Surrogate-model predictions

Task: estimate the ML-HSE06 result for F at a N site paired with Li in place of one B atom in BN (F-43m) (remark: shallow levels aren't counted).
Answer: -1/-2 thermodynamic level below the CBM 0.55 eV

Q: What does estimated HSE06 give for a complex of a cadmium atom occupying a gallium site and substitutional selenium on the nitrogen sublattice in wurtzite GaN?
A: The binding energy of the complex formed via Cd_Ga(-1) + Se_N(+1) → Cd_Ga–Se_N(0) is 0.56 eV.